ML estimates (not first-principles results).

Task: estimate the ML-r2SCAN with HSE06 band edges result for a barium antisite on the cerium site in Ba<sub>2</sub>CeGeO<sub>6</sub> in Fm-3m (growth conditions giving the lowest defect formation energy) (remark: further charges may be stable).
Answer: formation energy with Fermi level in mid gap 3.00 eV

Q: What does ML-r2SCAN with HSE06 band edges give for N on O's site in RbDyO2 in R-3m (in the growth that favours it most) (remark: further charges may be stable)?
A: The formation energy with Fermi level in mid gap is 2.26 eV.

Q: What does ML-r2SCAN with HSE06 band edges give for Sn on Ca's site in Ca2SnTe3 in P-3m1 (in the growth that favours it most) (remark: further charges may be stable)?
A: The formation energy with Fermi level in mid gap is 0.03 eV.

Task: estimate the ML-r2SCAN with HSE06 band edges result for O on N's site in Si3N4 in P31c (in the growth that favours it most) (remark: further charges may be stable).
Answer: formation energy with Fermi level in mid gap 1.64 eV

Q: What does ML-r2SCAN with HSE06 band edges give for interstitial K in Rb2KPaO4 in P2/m (in the growth that favours it most) (remark: further charges may be stable)?
A: The formation energy with Fermi level in mid gap is 1.02 eV.

Task: estimate the ML-r2SCAN with HSE06 band edges result for substitutional palladium on the zinc site in double perovskite La<sub>2</sub>ZnPtO<sub>6</sub> (growth conditions giving the lowest defect formation energy) (remark: further charges may be stable).
Answer: formation energy with Fermi level in mid gap 1.17 eV

Q: What does ML-r2SCAN with HSE06 band edges give for interstitial H in SrLa2O4 in Fd-3m (in the growth that favours it most) (remark: further charges may be stable)?
A: The formation energy with Fermi level in mid gap is 0.72 eV.

Q: What does ML-r2SCAN with HSE06 band edges give for La on Al's site in GaAlO3 in Pna21 (in the growth that favours it most) (remark: further charges may be stable)?
A: The formation energy with Fermi level in mid gap is 3.28 eV.